Surrogate-model predictions

| Compound | Case | Method | Remark | +2/+1 ionization level above the VBM [eV] |
|---|---|---|---|---|
| diamond-cubic Ge | Cr_i interstitial next to a potassium atom at an interstitial site | ML-HSE06 | shallow levels aren't counted | 0.37 |